Machine-learning estimates (not simulated directly):

Cs2WCl6 [Fm-3m] by ML-r²SCAN+U+rVV10 (remark: without LO-TO splitting) → highest optical phonon frequency at Γ 320 cm^-1
InLi3SiO5 [I-42m] by ML-HSE06 (remark: without LO-TO splitting) → highest optical phonon frequency at Γ 931 cm^-1
SnP4O12 [C2/c] by ML-HSE06 (remark: without LO-TO splitting) → highest optical phonon frequency at Γ 1405 cm^-1
WNa2S4 [Pmna] by ML-r²SCAN (remark: without LO-TO splitting) → highest optical phonon frequency at Γ 490 cm^-1
Cu3V2NbSrO9 [P1] by ML-r²SCAN+U (remark: without LO-TO splitting) → highest optical phonon frequency at Γ 778 cm^-1
Cd4MgCaSb12 [F222] by ML-r²SCAN+rVV10 (remark: without LO-TO splitting) → highest optical phonon frequency at Γ 223 cm^-1
Co2Nb4SiGeO16 [C2] by ML-r²SCAN+U (remark: without LO-TO splitting) → highest optical phonon frequency at Γ 928 cm^-1
Al6MgCu [R-3] by ML-r²SCAN (remark: without LO-TO splitting) → highest optical phonon frequency at Γ 344 cm^-1
TiGe2O6 [P-1] by ML-r²SCAN (remark: without LO-TO splitting) → highest optical phonon frequency at Γ 942 cm^-1
Na4CrO5 [I4] by ML-r²SCAN+U (remark: without LO-TO splitting) → highest optical phonon frequency at Γ 757 cm^-1
Zr3Ag5Sn2Bi5O20 [Imma] by ML-r²SCAN (remark: without LO-TO splitting) → highest optical phonon frequency at Γ 691 cm^-1
Y2Rb3Cl9 [Pc] by ML-r²SCAN+rVV10 (remark: without LO-TO splitting) → highest optical phonon frequency at Γ 311 cm^-1
Sn2P3 [P-3] by ML-r²SCAN+rVV10 (remark: without LO-TO splitting) → highest optical phonon frequency at Γ 385 cm^-1
Ni2VO3 [Immm] by ML-r²SCAN+U (remark: without LO-TO splitting) → highest optical phonon frequency at Γ 534 cm^-1
Ag5CuB10O18 [P21] by ML-r²SCAN+rVV10 (remark: without LO-TO splitting) → highest optical phonon frequency at Γ 1404 cm^-1
Fe3Li5O8 [C2/m] by ML-r²SCAN+U (remark: without LO-TO splitting) → highest optical phonon frequency at Γ 633 cm^-1